At the ML-r²SCAN level, Ta<sub>2</sub>Ti<sub>3</sub>B<sub>6</sub> (Cmmm) shows a v<sub>m</sub> of 5.73 km s⁻¹.
According to ML-r²SCAN+U, Cd<sub>2</sub>TmYO<sub>6</sub> (Pnma) has a v<sub>m</sub> of 3.00 km s⁻¹.
According to ML-r²SCAN, Sr3W2O9 (R-3m) has a v<sub>m</sub> of 2.90 km s⁻¹.
According to ML-r²SCAN, Ga<sub>4</sub>Pt<sub>5</sub>Ba<sub>2</sub> (Fmmm) has a v<sub>m</sub> of 2.07 km s⁻¹.